These calculated values have been blurred a little, so none is exact.

Question: For interstitial iron (Fe_i) diffusion in tungsten disulphide (P6_3/mmc, No. 194, bulk 2H, singly positive, unpaired electrons: 3), what is the energy barrier for migration within the (0 0 1) plane in approximate DFT-r2SCAN? Answer: 0.95 eV.
Note on interstitial sulfur (S_i) diffusion in aluminum nitride (doubly negative) (remark: r2SCAN's barrier changed by +0.35 eV from the smaller supercell to the larger, so it may not be converged in the cell's size): energy barrier for migration within the (0 0 1) plane with approximate DFT-r2SCAN is 1.21 eV.
As for Va_Si-mediated As_Si diffusion in nickel disilicide (Fm-3m, No. 225, fluorite-type), the 3D migration barrier with approximate DFT-r2SCAN comes out at 2.17 eV.
When interstitial lithium (Li_i) diffusion in aluminum nitride (singly positive) is treated with approximate DFT-HSE06, the migration barrier height along [0 0 1] is 1.6 eV.
Checked the approximate DFT-HSE06 3D migration barrier for interstitial arsenic (As_i) diffusion in stannic oxide (P4_2/mnm, No. 136, rutile, triply positive) (remark: r2SCAN's barrier changed by -0.36 eV from the smaller supercell to the larger, so it may not be converged in the cell's size) and got about 1.9 eV.
The table lists the approximate DFT-HSE06 3D migration barrier for Va_In-mediated La_In diffusion in indium(III) phosphide (triply negative) (remark: The r2SCAN search in 216 sites also met a path whose top is at only about 1.9 eV) as 2.30 eV.
When Va_Si-mediated Se_Si diffusion in silicon carbide (F-43m, No. 216, 3C, singly positive, unpaired electrons: 1) is treated with approximate DFT-HSE06, the 3D migration barrier is about 6.4 eV.
Applied to interstitial phosphorus (P_i) diffusion in zinc sulphide (F-43m, No. 216, zinc-blende, singly negative), approximate DFT-HSE06 gives the 3D migration barrier as 0.58 eV.
In the case of interstitial molybdenum (Mo_i) diffusion in ordered In0.5Ga0.5As (P-4m2, No. 115, ordered zinc-blende, doubly positive, unpaired electrons: 2) (remark: The search reached its limit of time before it had tried every likely hop, so a lower path is likelier than usual; If the spin changes on the way, to 4 unpaired electrons, the barrier in r2SCAN could be as low as 0.62 eV; If the spin changes on the way, to 4 unpaired electrons, the barrier in HSE06 could be as low as 0.62 eV), the energy barrier for migration within the (0 0 1) plane from approximate DFT-r2SCAN is 1.3 eV.
The 3D migration barrier that approximate DFT-r2SCAN assigns to interstitial carbon (C_i) diffusion in boron nitride (F-43m, No. 216, zinc-blende, net charge 0) is 1.82 eV.
